Q: What does ML-r²SCAN with HSE06 band edges give for a N substitutional on S in tetragonal palladium sulfide (P42/m) (at the allowed chemical potentials that minimize its formation energy) (remark: further charges may be stable)?
A: The defect formation energy E^f for a mid-gap Fermi level is 3.63 eV.